# ML estimates (not calculations)

SrSn2O5 [#55], evaluated at temperature T = 300 K
functional: ML-r2SCAN
frequency below which heat is carried (90%): 181 cm-1

KNaCa2W2Re2O16 [P2], at 300 K
functional: ML-r2SCAN
frequency below which heat is carried (90%): 236 cm-1

KBiW2O8 [#82], evaluated at temperature T = 300 K
functional: ML-r2SCAN
frequency below which heat is carried (90%): 330 cm-1

CaNi3(CO3)4 [#155], evaluated at temperature T = 300 K
functional: ML-r2SCAN+U
frequency below which heat is carried (90%): 211 cm-1

Cd3MnTe4 [P21], at 300 K
functional: ML-r2SCAN
frequency below which heat is carried (90%): 51.9 cm-1

Na3Cd2AsO6 [#12], evaluated at temperature T = 300 K
functional: ML-r2SCAN
frequency below which heat is carried (90%): 186 cm-1

Ag2HfTeSeS [C2/m], at 300 K
functional: ML-r2SCAN
frequency below which heat is carried (90%): 79 cm-1

Nd3Si2O8Cl [#15], evaluated at temperature T = 300 K
functional: ML-r2SCAN
frequency below which heat is carried (90%): 303 cm-1

Be3Al2Ge3As8 [I-43m], at 300 K
functional: ML-r2SCAN+rVV10
frequency below which heat is carried (90%): 116 cm-1

Na2TlHf6N9 [#162], evaluated at temperature T = 300 K
functional: ML-r2SCAN
frequency below which heat is carried (90%): 270 cm-1

Cu9Ag2O7 [#58], evaluated at temperature T = 300 K
functional: ML-r2SCAN+U
frequency below which heat is carried (90%): 195 cm-1

Cu3ScSe3 [#148], evaluated at temperature T = 300 K
functional: ML-r2SCAN
frequency below which heat is carried (90%): 92 cm-1

Sb2O3 [P21/c], at 300 K
functional: ML-r2SCAN+rVV10
frequency below which heat is carried (90%): 202 cm-1

Sr2Pt3O8 [#166], evaluated at temperature T = 300 K
functional: ML-r2SCAN
frequency below which heat is carried (90%): 157 cm-1

K4CrO4 [#2], evaluated at temperature T = 300 K
functional: ML-r2SCAN+U
frequency below which heat is carried (90%): 192 cm-1

Sr2Si3O8 [#4], evaluated at temperature T = 300 K
functional: ML-r2SCAN
frequency below which heat is carried (90%): 371 cm-1

CdBe3Se4 [I-42m], at 300 K
functional: ML-r2SCAN
frequency below which heat is carried (90%): 135 cm-1

MgSn5W3N2O14 [#161], evaluated at temperature T = 300 K
functional: ML-r2SCAN
frequency below which heat is carried (90%): 98 cm-1

SrMg3Te4 [P3m1], at 300 K
functional: ML-r2SCAN
frequency below which heat is carried (90%): 83 cm-1

W2Se3S [#36], evaluated at temperature T = 300 K
functional: ML-r2SCAN+rVV10
frequency below which heat is carried (90%): 108 cm-1

SrCaSi [#62], evaluated at temperature T = 300 K
functional: ML-r2SCAN
frequency below which heat is carried (90%): 132 cm-1

Sr3Al7In3As10 [#2], evaluated at temperature T = 300 K
functional: ML-r2SCAN+rVV10
frequency below which heat is carried (90%): 120 cm-1

Lu3O3S [#148], evaluated at temperature T = 300 K
functional: ML-r2SCAN
frequency below which heat is carried (90%): 106 cm-1

MgMoO4 [#60], evaluated at temperature T = 300 K
functional: ML-r2SCAN
frequency below which heat is carried (90%): 267 cm-1